At the ML-DFT (PBEsol) level, the (111) surface of Zn$_2$AgSi$_3$Sb$_2$P$_6$ (I-42m) shows a surface energy σ of 0.83 J/m2.

According to ML-hybrid DFT (HSE06), AgAsSe (P-3m1) has a predicted VBM–CBM gap of 0.00 eV.

At the ML-DFT (r2SCAN) level, HfNbAu (P4/nmm) shows a bulk modulus B$_0$ of 160 GPa.

According to ML-DFT (r2SCAN), Ba2InO3Br (P4/nmm) has a static relative permittivity of 18.8.